Estimated by a model fitted to DFT

crystal  method  remark  result
P-3m1 ZrTe2(0001) on I4/mmm In(110)  estimated r²SCAN+rVV10  -  ideal work of separation (W_sep) 0.5 J/m2
Co2MnSi(110) [Fm-3m]/InSb(110) [F-43m] stack  estimated r²SCAN+rVV10  this method failed a lab check: work of separation  ideal work of separation (W_sep) 1.8 J/m2
HoHg(110) [Pm-3m]/BaBiO3(010) [C2/m] stack  estimated r²SCAN+rVV10  this method failed a lab check: work of separation  ideal work of separation (W_sep) 3.8 J/m2
TaB(010) [Cmcm]/TaRu(110) [P4/mmm] stack  estimated r²SCAN+rVV10  -  ideal work of separation (W_sep) 5.8 J/m2
SrTl(110) [Pm-3m]/PbTiO3(100) [P4mm] stack  estimated r²SCAN+rVV10  this method failed a lab check: work of separation  ideal work of separation (W_sep) 1.6 J/m2
interface between Tl(0001) and C54-type TiSi2(111)  estimated r²SCAN+rVV10  this method has passed no lab check, and failed one on pairs that react  separation work 1 J/m2
Nb3Te(110) [Pm-3n]/Nb5Te4(100) [I4/m] stack  estimated r²SCAN+rVV10  -  ideal work of separation (W_sep) 2.5 J/m2
BeTe(110) [F-43m]/Bi2Te3(0001) [R-3m] stack  estimated r²SCAN+rVV10  -  ideal work of separation (W_sep) 0.2 J/m2